the interface between InSi3 and a-ZrO2, with 7 O/nm² at the interface was studied in ML-DFT-r2SCAN (remark: a learned potential made the glass; this method failed a lab check), where its effective metal work function equals 3.98 eV.

Within ML-DFT-r2SCAN, the interface between Co3Si and a-ZrO2 (remark: a learned potential made the glass; this method failed a lab check) is found to have an effective metal work function of 4.33 eV.

Within ML-DFT-r2SCAN, the interface between crystalline NbN and a-SiO2 (remark: a learned potential made the glass; this method failed a lab check) is found to have an effective metal work function of 3.53 eV.

the interface between N3Mo and a-Al2O3 was studied in ML-DFT-r2SCAN (remark: a learned potential made the glass; this method failed a lab check), where its effective metal work function equals 4.14 eV.

Within ML-DFT-r2SCAN, the interface between crystalline Zn3Ni and a-HfO2, with 7 O/nm² at the interface (remark: a learned potential made the glass; this method failed a lab check) is found to have an effective metal work function of 4.73 eV.

the interface between largely disordered Os3Ca and a-Al2O3, with 4.5 O/nm² at the interface was studied in ML-DFT-r2SCAN (remark: a learned potential made the glass; this method failed a lab check), where its effective metal work function equals 3.82 eV.

Within ML-DFT-r2SCAN, the interface between Ir3Y and a-ZrO2 (remark: a learned potential made the glass; this method failed a lab check) is found to have an effective metal work function of 4.04 eV.

the interface between FeW and a-Al2O3, with 7 O/nm² at the interface was studied in ML-DFT-r2SCAN (remark: a learned potential made the glass; this method failed a lab check), where its effective metal work function equals 5.02 eV.

the interface between crystalline W3Ag and a-HfO2, with 2 O/nm² at the interface was studied in ML-DFT-r2SCAN (remark: a learned potential made the glass; this method failed a lab check), where its effective metal work function equals 4.17 eV.

Within ML-DFT-r2SCAN, the interface between crystalline Hf3MoN4 and a-ZrO2 (remark: a learned potential made the glass; this method failed a lab check) is found to have an effective metal work function of 3.52 eV.

Within ML-DFT-r2SCAN, the interface between CuZr and a-HfO2, with 7 O/nm² at the interface (remark: a learned potential made the glass; this method failed a lab check) is found to have an effective metal work function of 3.70 eV.

the interface between largely disordered La3Hf and a-ZrO2 was studied in ML-DFT-r2SCAN (remark: a learned potential made the glass; this method failed a lab check), where its effective metal work function equals 3.51 eV.

the interface between largely disordered RhRu and a-ZrO2 was studied in ML-DFT-r2SCAN (remark: a learned potential made the glass; this method failed a lab check), where its effective metal work function equals 4.61 eV.

Within ML-DFT-r2SCAN, the interface between crystalline Lu3NbN4 and a-Al2O3, with 7 O/nm² at the interface (remark: a learned potential made the glass; this method failed a lab check) is found to have an effective metal work function of 4.84 eV.

Within ML-DFT-r2SCAN, crystalline MoZn on amorphous ZrO2 (remark: a learned potential made the glass; this method failed a lab check) is found to have an effective metal work function of 3.93 eV.

the interface between Mo3Ca and a-ZrO2 was studied in ML-DFT-r2SCAN (remark: a learned potential made the glass; this method failed a lab check), where its effective metal work function equals 3.55 eV.

Within ML-DFT-r2SCAN, Ag3Ta on amorphous ZrO2 (remark: a learned potential made the glass; this method failed a lab check) is found to have an effective metal work function of 3.97 eV.

the interface between WHf3 and a-SiO2 was studied in ML-DFT-r2SCAN (remark: a learned potential made the glass; this method failed a lab check), where its effective metal work function equals 3.67 eV.

the interface between largely disordered Ta3Be and a-Al2O3 was studied in ML-DFT-r2SCAN (remark: a learned potential made the glass; this method failed a lab check), where its effective metal work function equals 3.87 eV.

crystalline TiScCd2 on amorphous HfO2 with 2 O/nm² between them was studied in ML-DFT-r2SCAN (remark: a learned potential made the glass; this method failed a lab check), where its effective metal work function equals 3.58 eV.

Within ML-DFT-r2SCAN, crystalline Hf3WC4 on amorphous ZrO2 with 4.5 O/nm² between them (remark: a learned potential made the glass; this method failed a lab check) is found to have an effective metal work function of 3.61 eV.

the interface between FeNi and a-ZrO2 was studied in ML-DFT-r2SCAN (remark: a learned potential made the glass; this method failed a lab check), where its effective metal work function equals 4.34 eV.

crystalline PdZn on amorphous HfO2 with 2 O/nm² between them was studied in ML-DFT-r2SCAN (remark: a learned potential made the glass; this method failed a lab check), where its effective metal work function equals 5.02 eV.

Within ML-DFT-r2SCAN, the interface between TaTl and a-SiO2 (remark: a learned potential made the glass; this method failed a lab check) is found to have an effective metal work function of 3.94 eV.